Machine-learning estimates, not calculations

Task: estimate the ML-predicted r2SCAN+rVV10 result for IrO₂(110) on top of Hf₂Si(101).
Answer: ideal work of separation (W_sep) 4.9 J/m^2

Q: What does ML-predicted r2SCAN+rVV10 give for Fm-3m SrS(100) on R-3m NiCl2(0001)?
A: The ideal work of separation (W_sep) is 0.3 J/m^2.

Q: What does ML-predicted r2SCAN+rVV10 give for MgTe₂(110) on top of ZnSnP₂(110)?
A: The ideal work of separation (W_sep) is 0.8 J/m^2.

Task: estimate the ML-predicted r2SCAN+rVV10 result for Fd-3m ZnAl2O4(110) on Pm-3m KZnF3(110).
Answer: ideal work of separation (W_sep) 2.2 J/m^2

Task: estimate the ML-predicted r2SCAN+rVV10 result for MgAu(100) on top of Nb₃Ge(100).
Answer: ideal work of separation (W_sep) 3 J/m^2

Q: What does ML-predicted r2SCAN+rVV10 give for P-3m1 ZrS2(0001) on F-43m GaN(110)?
A: The ideal work of separation (W_sep) is 0.4 J/m^2.

Task: estimate the ML-predicted r2SCAN+rVV10 result for P6/mmm NbB2(11-20) on P-1 HfZrO4(101) [baddeleyite (-101)] (remark: this method failed a lab check: work of separation).
Answer: ideal work of separation (W_sep) 2.3 J/m^2

Task: estimate the ML-predicted r2SCAN+rVV10 result for Fm-3m Ag(111) on P2/c ScTaO4(110) (remark: this method failed a lab check: work of separation).
Answer: ideal work of separation (W_sep) 0.6 J/m^2

Task: estimate the ML-predicted r2SCAN+rVV10 result for Fm-3m ScS(100) on Pm-3m TiRe(111).
Answer: ideal work of separation (W_sep) 2.8 J/m^2

Task: estimate the ML-predicted r2SCAN+rVV10 result for BaMoO₃(100) on top of ZnGa₂Te₄(001) (remark: this method failed a lab check: work of separation).
Answer: ideal work of separation (W_sep) 1.3 J/m^2

Q: What does ML-predicted r2SCAN+rVV10 give for RuAl(110) on YPO4(100) (zircon structure) (remark: this method failed a lab check: a work of adhesion's change between two substrates)?
A: The separation work is 0.8 J/m^2.

Task: estimate the ML-predicted r2SCAN+rVV10 result for ScSi(111) on top of Ta₂Te₃(201̄).
Answer: ideal work of separation (W_sep) 0.8 J/m^2

Task: estimate the ML-predicted r2SCAN+rVV10 result for Ba₃In₂O₆(001) on top of NdAlO₃(112̄0).
Answer: ideal work of separation (W_sep) 1 J/m^2

Q: What does ML-predicted r2SCAN+rVV10 give for Mo₂B(211) on top of SrTl(100)?
A: The ideal work of separation (W_sep) is 2.3 J/m^2.

Task: estimate the ML-predicted r2SCAN+rVV10 result for Pm-3m ScRh3(111) on P-6m2 WC(10-10).
Answer: ideal work of separation (W_sep) 4.8 J/m^2

Task: estimate the ML-predicted r2SCAN+rVV10 result for SiTe₂(0001) on top of InF₃(011̄2) (remark: this method failed a lab check: work of separation).
Answer: ideal work of separation (W_sep) 0.2 J/m^2

Task: estimate the ML-predicted r2SCAN+rVV10 result for TaNi₃(010) on top of Cu₃Al(100).
Answer: ideal work of separation (W_sep) 4 J/m^2

Q: What does ML-predicted r2SCAN+rVV10 give for Fm-3m SrF2(111) on P-3m1 BaMg2Bi2(0001)?
A: The ideal work of separation (W_sep) is 0.6 J/m^2.

Q: What does ML-predicted r2SCAN+rVV10 give for Pm-3m TmMg(110) on Pm-3m Pd3Sn(100)?
A: The ideal work of separation (W_sep) is 4.1 J/m^2.

Task: estimate the ML-predicted r2SCAN+rVV10 result for TaSe₃(102̄) on top of TaAs(001).
Answer: ideal work of separation (W_sep) 2.4 J/m^2

Task: estimate the ML-predicted r2SCAN+rVV10 result for the ε-TaN-structured TaN(101̄1)/Li(110) interface (remark: this method has passed no lab check, and failed one on pairs that react).
Answer: separation work 2.3 J/m^2

Task: estimate the ML-predicted r2SCAN+rVV10 result for NbPd₃(112) on top of MoSe₂(0001) (remark: this method failed a lab check: work of separation).
Answer: ideal work of separation (W_sep) 1.2 J/m^2

Task: estimate the ML-predicted r2SCAN+rVV10 result for P63/mmc Ta4AlC3(0001) on P42/mnm RuO2(110).
Answer: ideal work of separation (W_sep) 4.6 J/m^2

Task: estimate the ML-predicted r2SCAN+rVV10 result for Pm-3m SrMg(110) on R-3m NaErS2(10-14) (remark: this method failed a lab check: work of separation).
Answer: ideal work of separation (W_sep) 1 J/m^2

Q: What does ML-predicted r2SCAN+rVV10 give for W₂C(101) on top of Ag(100)?
A: The ideal work of separation (W_sep) is 2.7 J/m^2.

Task: estimate the ML-predicted r2SCAN+rVV10 result for CoGa₃(001) on top of ScAuSn(100) (remark: this method failed a lab check: work of separation).
Answer: ideal work of separation (W_sep) 2.6 J/m^2

Task: estimate the ML-predicted r2SCAN+rVV10 result for Pnma PtSi(100) on P-6m2 WN(10-12).
Answer: ideal work of separation (W_sep) 4.4 J/m^2

Task: estimate the ML-predicted r2SCAN+rVV10 result for Ca₃GeO(011) on top of trigonal La₂O₃(0001).
Answer: ideal work of separation (W_sep) 1.6 J/m^2

Q: What does ML-predicted r2SCAN+rVV10 give for C2/m Nb6C5(110) on P63/mmc Tl(10-11)?
A: The ideal work of separation (W_sep) is 1.7 J/m^2.

Q: What does ML-predicted r2SCAN+rVV10 give for Pm-3m SrHg(100) on Fm-3m Li2S(110) (remark: this method failed a lab check: work of separation)?
A: The ideal work of separation (W_sep) is 0.8 J/m^2.

Q: What does ML-predicted r2SCAN+rVV10 give for AuSn(0001) on top of AgGaTe₂(101) (remark: this method failed a lab check: work of separation)?
A: The ideal work of separation (W_sep) is 1.1 J/m^2.

Q: What does ML-predicted r2SCAN+rVV10 give for Fm-3m CaF2(110) on F-43m LiZnN(110)?
A: The ideal work of separation (W_sep) is 1 J/m^2.